{"formula": "monoclinic Ba₃Sr₂Au₄", "sg": "C2/m", "xc": "ML-DFT (r2SCAN)", "compression modulus [GPa]": 26.3}
{"formula": "KCr3Mo10S26", "sg": "Pm", "xc": "ML-DFT (r2SCAN)", "compression modulus [GPa]": 32.8}
{"formula": "orthorhombic Ti₂BaSi₃", "sg": "Pmma", "xc": "ML-DFT (r2SCAN)", "compression modulus [GPa]": 82}
{"formula": "tetragonal CuNbWO₆", "sg": "P4̄2₁m", "xc": "ML-r2SCAN+rVV10", "compression modulus [GPa]": 161}
{"formula": "Li8Sn3Cl4O4F2", "sg": "C2/c", "xc": "ML-r2SCAN+rVV10", "compression modulus [GPa]": 32.5}
{"formula": "Ba2Zn3In4Al", "sg": "P-4m2", "xc": "ML-DFT (r2SCAN)", "compression modulus [GPa]": 46.8}
{"formula": "trigonal Mg₄Sc₂C₂O₁₁", "sg": "P3̄", "xc": "ML-DFT (r2SCAN)", "compression modulus [GPa]": 138}
{"formula": "orthorhombic Mg₂Mn₃O₈", "sg": "Pmn2₁", "xc": "ML-r2SCAN+U", "compression modulus [GPa]": 146}